ML estimates for materials that may not exist:

Compound	Space group	System	Method	Remark	Acceptor ionization energy (0/-) [eV]
CaB2C2	Cmce	Mg-for-Ca substitution	ML-r²SCAN with HSE06 band edges	further charges may be stable	1.43
BeZnSi2P4	I-4	C-for-P substitution	ML-HSE06	further charges may be stable	0.05
YAu3SeS2	R-3c	Au-on-Y antisite defect	ML-r²SCAN with HSE06 band edges	further charges may be stable	0.56
Ge(SeO3)2	Pa-3	N-for-O substitution	ML-r²SCAN with HSE06 band edges	further charges may be stable	2.59
Cs4KLiGa2F12	P1	F vacancy	ML-HSE06	further charges may be stable	6.63
CuBS2	I-42d	Be-for-B substitution	ML-r²SCAN with HSE06 band edges	further charges may be stable	0.17
LaMnAsO6	P312	Ge-for-As substitution	ML-DD-RSH-CAM	further charges may be stable	1.82
AgMg2InS4	I-42m	Co-for-Mg substitution	ML-r²SCAN with HSE06 band edges	further charges may be stable	2.81